Approximate values from a learned model for real and hypothetical materials (not first-principles results)

formula; theory; spacing [Å]
Sc (0001) on Hf-ended SrHfO3 (101); ML-r²SCAN+rVV10; 1.6
Rh (001) on LaAlO3 (11−20); ML-r²SCAN+rVV10; 1.7
Pd(001) on LaB6(111) (calcium hexaboride structure); ML-r²SCAN+rVV10; 1.5
Ce (001) on Ta-ended Ta2B (001); ML-r²SCAN+rVV10; 2.7
Pd (001) on IrO2 (101); ML-r²SCAN+rVV10; 1.6
W (110) on Ta3N5 (110); ML-r²SCAN+rVV10; 1.5
Pt3Sn (111) on LiF (001); ML-r²SCAN+rVV10; 2.8
Mg (0001) on B-ended ScB2 (0001); ML-r²SCAN+rVV10; 1.7
La (111) on KTaO3 (110); ML-r²SCAN+rVV10; 1.4
Ce (111) on ZnWO4 (010); ML-r²SCAN+rVV10; 1.6
TiAl (101) on Nb2O5 (110); ML-r²SCAN+rVV10; 1.1
Re (0001) on Nb-ended Nb2AlC (0001); ML-r²SCAN+rVV10; 2.4
Hf (0001) on K-ended KMgF3 (001); ML-r²SCAN+rVV10; 2.6
Rh (001) on Al-ended AlB2 (0001); ML-r²SCAN+rVV10; 1.7
CoAl (110) on IrO2 (101); ML-r²SCAN+rVV10; 1.3
Fe (110) on C49-structured TiSi2 (111); ML-r²SCAN+rVV10; 1.6
Li(110) on B-ended TiB2(0001) (aluminium diboride structure); ML-r²SCAN+rVV10; 1.6
Mg(0001) on MoB(112) (α-MoB structure); ML-r²SCAN+rVV10; 1.9
Pd (111) on B-ended ScB2 (11−21); ML-r²SCAN+rVV10; 1.5
Li (110) on KCl (001); ML-r²SCAN+rVV10; 2.9
Cr(110) on SrO(001) (rock salt structure); ML-r²SCAN+rVV10; 2.5
TiAl(101) on MoSi2(101) (molybdenum disilicide structure); ML-r²SCAN+rVV10; 1.9
Rh (001) on Si-ended W5Si3 (110); ML-r²SCAN+rVV10; 1.4
Cu (111) on O-ended PdCoO2 (0001); ML-r²SCAN+rVV10; 1.9
Mo (110) on Al-ended AlB2 (0001); ML-r²SCAN+rVV10; 2.0
Al (111) on PbO (001); ML-r²SCAN+rVV10; 3.1
Ni (111) on PtSi (111); ML-r²SCAN+rVV10; 1.7
Pt (001) on TaN-ended Ta2N (11−21); ML-r²SCAN+rVV10; 2.1
Ga (010) on Al-ended Ti2AlC (0001); ML-r²SCAN+rVV10; 2.2
Nb (110) on RuO2 (110); ML-r²SCAN+rVV10; 1.0
Mg (0001) on W2C (101); ML-r²SCAN+rVV10; 1.8
Tl (0001) on SrSnO3 (001); ML-r²SCAN+rVV10; 2.1